Learned estimates of DFT results (not simulated directly).

ML-r2SCAN+rVV10 run on Si0.4Nb0.36Ti0.24O2.18 glass (remark: a learned potential made the glass) finished: E-modulus = 67 GPa
ML-DFT (r2SCAN) run on Mn2AlNi2 (Cmmm) (remark: without LO-TO splitting) finished: maximum zone-center phonon frequency (no LO-TO splitting) = 337 cm⁻¹